Surrogate-model predictions

{"formula": "samarium(0001) deposited on HfPdSn(100)", "xc": "ML-r²SCAN+rVV10", "remark": "this method failed a lab check: work of separation", "interfacial work of separation [J/m^2]": 2.56}
{"formula": "tantalum dioxide (100) deposited on SrGeTeO6(11-22)", "xc": "ML-r²SCAN+rVV10", "remark": "this method failed a lab check: work of separation", "interfacial work of separation [J/m^2]": 1.97}
{"formula": "iron diphosphide (010) deposited on strontium bismuth tantalate (100)", "xc": "ML-r²SCAN+rVV10", "interfacial work of separation [J/m^2]": 1.46}
{"formula": "Pm-3n Mo3Ge(100) on P-3m1 Ta2C(10-10)", "xc": "ML-r²SCAN+rVV10", "interfacial work of separation [J/m^2]": 5.59}